Estimates, from a fitted model

# ML-estimated static dielectric constant; ML-estimated Debye temperature [K]; ML-estimated bulk modulus [GPa]
Hf₀.₁Zr₀.₉SiO₄ [I4₁/amd, tetragonal]: 11.5 700 231
InMgYO₄: 11.5 490 146
SmTiNbO₆: 33.5 480 145
KO₇P₂Tb: 7.4 380 48.3
Ca2InNbS6 [P21/c]: 21.8 310 66
PbSn₀.₂₁Ti₀.₇₉O₃: 204 310 81
CaNiAs₂O₇ [P1̄, triclinic]: 9.0 440 85
Nb₃CrI₃Cl₁₅: 6.4 160 13.3
Ba₃YRhO₆: 15.6 350 110
Mn₀.₄Fe₀.₉₇Co₁.₄Mo₀.₀₃O₄: 17.0 510 183
PbMo₀.₈W₀.₂O₄: 29.2 240 61
LuSbO3: 11.2 270 58
Fe5Ge2LaO11: 13.2 460 147
Ba3V2O7.99N0.01 [R-3m]: 14.6 320 70
Lu₂Re₂O₇: 18.8 420 196
BaSr₃H₁₂Br₆O₇: 8.7 240 29.5